Machine-learning estimates for real and hypothetical materials

[ML-HSE] FePO4 (Cmcm), (001) surface, from the bulk band edges: ionization potential (IP) = 7.6 eV